crystal	functional	remark	E [GPa]
a-TiO2-Nb2O5-Bi2O3 (molar ratio 87.6:7.9:4.5)	ML-r2SCAN+rVV10	a learned potential made the glass	110
a-Se70Nb16Sb14	ML-r2SCAN+rVV10	a learned potential made the glass	21.9
a-Hf0.48Zr0.47Si0.05O1.11N0.6	ML-r2SCAN+rVV10	a learned potential made the glass	154
a-W45N45Au10	ML-DFT (r2SCAN)	a learned potential made the glass; the modulus is about 15% above a fully relaxed glass's	175
a-Zr0.82Si0.18O1.36N0.43	ML-r2SCAN+rVV10	a learned potential made the glass	137
a-Ta2O5–Y2O3–ZrO2 (37.8 mol% Ta2O5, 30.3 mol% Y2O3, 31.9 mol% ZrO2)	ML-r2SCAN+rVV10	a learned potential made the glass	112
a-ZrO2-SrO (molar ratio 82:18)	ML-r2SCAN+rVV10	a learned potential made the glass	117
amorphous Nb41Zr22La37	ML-DFT (r2SCAN)	a learned potential made the glass; the modulus is about 15% above a fully relaxed glass's	41.7
a-TiO2–Al2O3–Nb2O5 (58.2 mol% TiO2, 25.5 mol% Al2O3, 16.3 mol% Nb2O5)	ML-r2SCAN+rVV10	a learned potential made the glass	121
amorphous Si48Ga42Nb10 oxide	ML-r2SCAN+rVV10	a learned potential made the glass	65
a-ZnO–Ga2O3–GeO2–ZrO2 (53.9 mol% ZnO, 12.4 mol% Ga2O3, 20.2 mol% GeO2, 13.5 mol% ZrO2)	ML-r2SCAN+rVV10	a learned potential made the glass	96
a-Ag64Sb28Se8	ML-r2SCAN+rVV10	a learned potential made the glass	44.8
amorphous Fe73Al27 oxide	ML-r2SCAN+rVV10	a learned potential made the glass	115
a-B2O3–La2O3–SiO2 (52.7 mol% B2O3, 25.9 mol% La2O3, 21.4 mol% SiO2)	ML-r2SCAN+rVV10	a learned potential made the glass	62
a-TiO2-SiO2 (molar ratio 86:14)	ML-r2SCAN+rVV10	a learned potential made the glass	111
a-Sb29Se28Te28Ge15	ML-r2SCAN+rVV10	a learned potential made the glass	21.3
amorphous Ge18Fe20In11Se51	ML-r2SCAN+rVV10	a learned potential made the glass	33.6
amorphous Zr55Ti23Bi22 oxide	ML-r2SCAN+rVV10	a learned potential made the glass	109
amorphous Cu54Al30Si16 oxide	ML-r2SCAN+rVV10	a learned potential made the glass	90
a-ZrO2–SiO2–Ta2O5–HfO2 (58.8 mol% ZrO2, 30.9 mol% SiO2, 3.1 mol% Ta2O5, 7.2 mol% HfO2)	ML-r2SCAN+rVV10	a learned potential made the glass	108
amorphous Al32P29Si25N14 oxide	ML-r2SCAN+rVV10	a learned potential made the glass	71
a-Si0.71Hf0.29O0.8N0.8	ML-r2SCAN+rVV10	a learned potential made the glass	150
a-Se37Ge27Ga19As17	ML-r2SCAN+rVV10	a learned potential made the glass	42.1
a-Te57Ta27Cu11Zr5	ML-DFT (r2SCAN)	a learned potential made the glass; the modulus is about 15% above a fully relaxed glass's	39.8